Surrogate-model predictions

Q: What does ML-r²SCAN+rVV10 give for the dimolybdenum nitride (100)/lithium nitride (10-10) interface (remark: this method failed a lab check: work of separation)?
A: The work of separation is 1.52 J/m².

Task: estimate the ML-r²SCAN+rVV10 result for the Ti<sub>2</sub>AlC(0001)/HoTl(110) interface.
Answer: work of separation 3.03 J/m²

Task: estimate the ML-r²SCAN+rVV10 result for the Ta<sub>5</sub>N<sub>6</sub>(0001)/MgO<sub>2</sub>H<sub>2</sub>(0001) interface (remark: this method failed a lab check: work of separation).
Answer: work of separation 2.01 J/m²

Task: estimate the ML-r²SCAN+rVV10 result for P63mc CdBr2(0001) [4H polytype] on Pbcn MgTe2O5(010).
Answer: work of separation 0.22 J/m²

Q: What does ML-r²SCAN+rVV10 give for the lanthanum tristannide (110)/cubic carbon(110) interface (remark: this method failed a lab check: work of separation)?
A: The work of separation is 2.65 J/m².

Q: What does ML-r²SCAN+rVV10 give for Fe(110) on TiB(101) (FeB structure) (remark: this method has passed no lab check, and failed one on pairs that react)?
A: The work of separation is 4.44 J/m².

Task: estimate the ML-r²SCAN+rVV10 result for the platinum(111)/Ba<sub>5</sub>Ta<sub>4</sub>O<sub>15</sub>(0001) interface (remark: this method failed a lab check: work of separation).
Answer: work of separation 0.71 J/m²

Q: What does ML-r²SCAN+rVV10 give for Cmcm ScSi(010) on P-3m1 PtSe2(0001)?
A: The work of separation is 1.35 J/m².

Task: estimate the ML-r²SCAN+rVV10 result for the indium(110)/molybdenum phosphide (10-11) interface.
Answer: work of separation 2.36 J/m²

Q: What does ML-r²SCAN+rVV10 give for the cubic cadmium selenide (111)A/magnesium titanate (0001) interface?
A: The work of separation is 0.59 J/m².

Task: estimate the ML-r²SCAN+rVV10 result for the CaAg(111)/NdZn(110) interface.
Answer: work of separation 1.62 J/m²

Q: What does ML-r²SCAN+rVV10 give for the LaPb<sub>3</sub>(110)/sodium(110) interface?
A: The work of separation is 0.96 J/m².